| compound | method | remark | work of separation per unit area [J/m²] |
|---|---|---|---|
| LaRh(001) [Cmcm]/PdGe(101) [Pnma] interface | ML-r2SCAN+rVV10 | this method failed a lab check | 2.74 |